| compound | symmetry | system | theory | remark | result |
|---|---|---|---|---|---|
| EuFe2As2 | I4/mmm | (112) surface | ML-r²SCAN | - | O adsorption energy (r2SCAN) -0.44 eV |
| amorphous Fe90B6Pt4 | - | - | ML-r²SCAN | a learned potential made the glass | density (d) 8.09 g cm⁻³ |
| La3CuO5 | P-1 | La and Cu on each other's sites, charge: 0 | ML-r²SCAN | - | E_f (close antisite pair) 2.60 eV |
| amorphous Hf74Zr17N9 oxynitride with 23% N | - | - | ML-r2SCAN with HSE06's shift | a learned potential made the glass; this method failed a lab check | estimated band gap energy by the Tauc method 3.70 eV |
| AgCuAl₂O₄ | P6̄m2, #187 | Si atom occupying an Al lattice site, growth conditions giving the lowest defect formation energy | ML-r2SCAN with HSE06 band edges | further charges may be stable | defect formation energy at mid-gap 1.80 eV |
| PrAl₈Cu₂Ni₂ | Cm, #8 | (001) surface | ML-r²SCAN | - | N adsorption energy (r2SCAN) -1.27 eV |
| K₄Ni₄Te₃Sb | P4̄3m, #215 | - | ML-r²SCAN | - | estimated bandgap energy 0.00 eV |
| Zn0.125Cd0.875Se/CdS on ZnTe(001) | - | - | ML-HSE06 + spin-orbit coupling | this method failed a lab check | CBO (CdS relative to Zn₀.₁₂₅Cd₀.₈₇₅Se) 0.08 eV |
| AlAs₀.₃₁₂₅P₀.₆₈₇₅/In₀.₆₂₅Al₀.₃₇₅P heterojunction on GaAs(001) | - | - | ML-HSE06 + spin-orbit coupling | this method failed a lab check | VBO (AlAs₀.₃₁₂₅P₀.₆₈₇₅ relative to In₀.₆₂₅Al₀.₃₇₅P) -0.14 eV |
| Li₂Ge₂Te₃ | Cm, #8 | (311̄) surface | ML-r2SCAN+rVV10 | - | valence band maximum below the vacuum level 4.80 eV |
| LaRu₂(100)/LaBi(100) | - | - | ML-r2SCAN+rVV10 | this method failed a lab check | work of separation (WoS) 2.06 J m⁻² |
| ordered Ba₁.₅Sr₀.₅Si | Ibam, #72 | - | ML-r²SCAN | - | average electron effective mass 0.266 m_e |
| Pd₃P/Ge(110) | - | - | ML-r2SCAN with HSE06 band edges | this method failed a lab check | n-type SBH 0.60 eV |
| Si₀.₉₃₇₅Ge₀.₀₃₁₂₅Sn₀.₀₃₁₂₅/Si₀.₉₃₇₅Sn₀.₀₆₂₅ heterojunction on Si(001) | - | - | ML-HSE06 + spin-orbit coupling | this method failed a lab check | CBO (Si₀.₉₃₇₅Sn₀.₀₆₂₅ relative to Si₀.₉₃₇₅Ge₀.₀₃₁₂₅Sn₀.₀₃₁₂₅) -0.03 eV |
| Cu₂AlBTe₄ | I4̄, #82 | interstitial H atom | an ML model of the study of a defect (r2SCAN, against HSE06's band edges) | further charges may be stable | defect formation energy at mid-gap under the most favorable growth conditions 1.04 eV |
| Rb₆Sn₅I₆F₁₀ | C2/m, #12 | - | ML-r2SCAN+rVV10 | - | average electron effective mass 0.54 m_e |